Predictions of a model fitted to DFT for possibly hypothetical materials:

Crystal & Space group & Functional & Remark & Result \\
\hline
Pnma Ni2Si(101) on P42/mnm SnO2(110) & - & ML-r2SCAN+rVV10 with HSE06 band edges & this method failed a lab check & p-type SBH 3.1 eV \\
O6 Si1 Ti3 & P2$_1$2$_1$2$_1$ & ML-HSE06, on the structure from r2SCAN+U, of the electrons alone, at long wavelengths & - & Δn 0.14 \\